formula  symmetry  case  theory  remark  result
Si<sub>0.58</sub>Zr<sub>0.35</sub>P<sub>0.07</sub>O<sub>x</sub> glass  -  -  ML-r²SCAN+rVV10  a learned potential made the glass  density ρ 3.21 g/cc
cubic iridium  Fm-3m  dilute Ca solute  ML-r2SCAN meta-GGA  -  dissolution energy from the elemental solute 0.84 eV
Mn  Im-3m  dilute In solute  ML-r2SCAN meta-GGA  -  dissolution energy from the elemental solute 0.12 eV
MgPdHg  Imma  (100) surface  ML-r2SCAN meta-GGA  -  E<sub>vac</sub> − E<sub>F</sub> 4.12 eV
hexagonal MoVSi  P-62m  -  ML-r2SCAN meta-GGA  -  estimated bandgap 0.00 eV
(21-31) trigonal SnPt<sub>2</sub>P surface  P-3  -  ML-r2SCAN meta-GGA  -  E<sub>vac</sub> − E<sub>F</sub> 4.77 eV
Ta-terminated TaN(0001) (ε-TaN structure)/La(111) interface  -  -  ML-r²SCAN+rVV10  this method failed a lab check  interfacial cleavage energy 3.53 J m-2
I4/mcm Mo5Si3(100) on I-42d ZnGeAs2(100)  -  -  ML-r²SCAN+rVV10 with HSE06 band edges  this method failed a lab check  electron Schottky barrier 0.70 eV
Sc2S3  C2/m  Zr on Sc's site  ML-r²SCAN with HSE06 band edges  further charges may be stable  (1+/0) donor level above the valence band 1.88 eV
rhombohedral Cu<sub>7</sub>CsP<sub>15</sub>  R3m  -  ML-r²SCAN+rVV10  -  estimated bandgap 0.10 eV
TaN/AlP(001) Schottky contact  -  -  ML-r2SCAN meta-GGA  -  interfacial energy -0.75 J m-2
TaN(100)/PdS<sub>2</sub> monolayer junction  -  -  ML-r²SCAN+rVV10  -  ideal work of separation (unrelaxed) 3.94 J m-2